# Values estimated by a neural network (not calculations)

We ran ML-HSE06 + spin-orbit coupling on the Al0.6875Ga0.3125As0.75P0.25/Ga0.8125Al0.1875As heterojunction on In0.0625Al0.9375As(001) (remark: this method failed a lab check) and found that its VBO (Al0.6875Ga0.3125As0.75P0.25 − Al0.1875Ga0.8125As) is -0.4 eV.

When interstitial Sn in BaSnO3 in R-3c (in the growth that favours it most) is calculated with ML-r²SCAN with HSE06 band edges (remark: further charges may be stable), the E_form (EF at midgap) is 3.6 eV.

We ran ML-HSE on Ba3SrCa4Re8O24 in P1 and found that its formation energy from the elements is -2.1 eV/atom.

When the (110) face of Sr2RhH6 (strontium rhodium hydride) in #225 is calculated with ML-r²SCAN, the electron work function is 2.4 eV.

We ran ML-r²SCAN on a dilute Ni solute in Mg in P63/mmc and found that its solution energy E_sol (elemental solute reference) is 0.4 eV.

When the (001) surface of NaLa2TaO6 in P-1 is calculated with ML-r²SCAN, the E_surf is 0.8 J m⁻².

When melt-quenched amorphous zirconium hafnium silicon oxide (Hf/(Zr+Hf+Si) = 0.26, Si/(Zr+Hf+Si) = 0.07) is calculated with ML-r²SCAN+rVV10 (remark: a learned potential made the glass), the E_form is -3.6 eV/atom.

When the (0001) surface of CuSc6Hf2N9 in R-3m is calculated with ML-r²SCAN, the valence band maximum below the vacuum level is 4.7 eV.